Surrogate-model predictions

When Pb(111) in contact with spinel-structured ZnGa2O4(001) is calculated with estimated r2SCAN+rVV10 (remark: this method failed a lab check: a work of adhesion's change between two substrates), the work of interfacial separation per unit area is 0.8 J/m².
When the Cu3Au-type PaIr3(111)/tetragonal CuAl2(110) interface is calculated with estimated r2SCAN+rVV10, the interface separation energy is 3.9 J/m².
We ran estimated r2SCAN+rVV10 on R32 Ni3S2(21-31) on I41/amd YSi2(103) and found that its interface separation energy is 1.3 J/m².
We ran estimated r2SCAN+rVV10 on the tetragonal Zr2Ni(110)/MoSi2-type TaNi2(112) interface and found that its interface separation energy is 4.7 J/m².
We ran estimated r2SCAN+rVV10 on the tetragonal Zr5Te4(100)/fluorite-type NiSi2(110) interface and found that its interface separation energy is 1.2 J/m².
When Pm-3m SrHg(100) on Fd-3m ZrMo2(111) is calculated with estimated r2SCAN+rVV10, the interface separation energy is 2.7 J/m².
When Sc(0001) in contact with Sn-terminated 211 MAX-structured Ti2SnC(0001) is calculated with estimated r2SCAN+rVV10 (remark: this method has passed no lab check, and failed one on pairs that react), the work of interfacial separation per unit area is 3.3 J/m².
We ran estimated r2SCAN+rVV10 on the hexagonal NbN(10-10)/β-BeO2H2(001) interface (remark: this method failed a lab check: work of separation) and found that its interface separation energy is 0.6 J/m².